# Estimates from a network trained on simulations (not simulated directly)

## junction between Si0.03125Ge0.96875 and In0.625Al0.375P, pseudomorphic on GaAs(001)
ML-HSE06 with spin–orbit coupling results
remark: this method failed a lab check
ΔEv (Si0.03125Ge0.96875 relative to In0.625Al0.375P): 1.14 eV